Estimates from a network trained on simulations for known or invented materials (not simulated directly)

We ran ML-DFT-r2SCAN on monoclinic GaCu4Si2RhS8 (C2/c) (evaluated at temperature T = 300 K) and found that its heat-capacity-weighted anharmonic phonon linewidth as a percentage of frequency is 2.61.
We ran ML-DFT-r2SCAN on cubic Li4Be3(AsO4)3Br (P-43n) (evaluated at temperature T = 300 K) and found that its heat-capacity-weighted anharmonic phonon linewidth as a percentage of frequency is 1.23.
When orthorhombic Ba7SrW8O32 (Cmm2) (evaluated at temperature T = 300 K) is calculated with ML-r2SCAN+U, the heat-capacity-weighted anharmonic phonon linewidth as a percentage of frequency is 3.46.
When monoclinic RuV3O8 (Cm) (evaluated at temperature T = 300 K) is calculated with ML-r2SCAN+U, the heat-capacity-weighted anharmonic phonon linewidth as a percentage of frequency is 1.96.
We ran ML-DFT-r2SCAN on monoclinic NaBa2IO6 (P2_1/c) (evaluated at temperature T = 300 K) and found that its heat-capacity-weighted anharmonic phonon linewidth as a percentage of frequency is 3.56.
When Ag3VSe3O (R3m) (at 300 K) is calculated with ML-r2SCAN+rVV10, the heat-capacity-weighted anharmonic phonon linewidth as a percentage of frequency is 6.05.
We ran ML-DFT-r2SCAN on hexagonal Be3Ga2N4 (P6_3) (evaluated at temperature T = 300 K) and found that its heat-capacity-weighted anharmonic phonon linewidth as a percentage of frequency is 0.68.
When tetragonal RaSm2S4 (I4mm) (evaluated at temperature T = 300 K) is calculated with ML-r2SCAN+rVV10, the heat-capacity-weighted anharmonic phonon linewidth as a percentage of frequency is 2.55.
When SiBAsO6 (P21) (at 300 K) is calculated with ML-r2SCAN+rVV10, the heat-capacity-weighted anharmonic phonon linewidth as a percentage of frequency is 1.52.
We ran ML-DFT-r2SCAN on monoclinic Li4GaRhO6 (C2) (evaluated at temperature T = 300 K) and found that its heat-capacity-weighted anharmonic phonon linewidth as a percentage of frequency is 3.98.
When rhombohedral Na8SnO6 (R-3) (evaluated at temperature T = 300 K) is calculated with ML-DFT-r2SCAN, the heat-capacity-weighted anharmonic phonon linewidth as a percentage of frequency is 3.35.
We ran ML-DFT-r2SCAN on TiSnWO5 (Pcca) (at 300 K) and found that its heat-capacity-weighted anharmonic phonon linewidth as a percentage of frequency is 3.53.
When orthorhombic TiSi2Ge2PtO12 (Fmm2) (evaluated at temperature T = 300 K) is calculated with ML-DFT-r2SCAN, the heat-capacity-weighted anharmonic phonon linewidth as a percentage of frequency is 0.94.
When trigonal In5RhTe3O18 (P3_1) (evaluated at temperature T = 300 K) is calculated with ML-r2SCAN+rVV10, the heat-capacity-weighted anharmonic phonon linewidth as a percentage of frequency is 1.52.
When orthorhombic Ca2MnS4 (Cmmm) (evaluated at temperature T = 300 K) is calculated with ML-r2SCAN+rVV10, the heat-capacity-weighted anharmonic phonon linewidth as a percentage of frequency is 1.24.
We ran ML-r2SCAN+rVV10 on tetragonal Li2CdSiTe4 (I-42m) (evaluated at temperature T = 300 K) and found that its heat-capacity-weighted anharmonic phonon linewidth as a percentage of frequency is 1.43.
We ran ML-DFT-r2SCAN on trigonal Y4Zr2Te3SeN4 (P3_1) (evaluated at temperature T = 300 K) and found that its heat-capacity-weighted anharmonic phonon linewidth as a percentage of frequency is 1.23.
We ran ML-DFT-r2SCAN on orthorhombic Ba5Sr2OF12 (P2_12_12_1) (evaluated at temperature T = 300 K) and found that its heat-capacity-weighted anharmonic phonon linewidth as a percentage of frequency is 5.01.
We ran ML-r2SCAN+rVV10 on MgAl2Te2Se2 (C2) (at 300 K) and found that its heat-capacity-weighted anharmonic phonon linewidth as a percentage of frequency is 0.77.
We ran ML-DFT-r2SCAN on rhombohedral Al4Si3SbAs9 (R-3m) (evaluated at temperature T = 300 K) and found that its heat-capacity-weighted anharmonic phonon linewidth as a percentage of frequency is 0.54.
When K2NiO2 (P21/c) (at 300 K) is calculated with ML-DFT-r2SCAN, the heat-capacity-weighted anharmonic phonon linewidth as a percentage of frequency is 3.88.
When tetragonal ZrTaVO7 (I-4) (evaluated at temperature T = 300 K) is calculated with ML-DFT-r2SCAN, the heat-capacity-weighted anharmonic phonon linewidth as a percentage of frequency is 3.36.
When tetragonal KCuZnTe2 (I-4m2) (evaluated at temperature T = 300 K) is calculated with ML-r2SCAN+rVV10, the heat-capacity-weighted anharmonic phonon linewidth as a percentage of frequency is 5.84.
When tetragonal Al2Cu2Ir3AuSe10 (I-4) (evaluated at temperature T = 300 K) is calculated with ML-DFT-r2SCAN, the heat-capacity-weighted anharmonic phonon linewidth as a percentage of frequency is 2.83.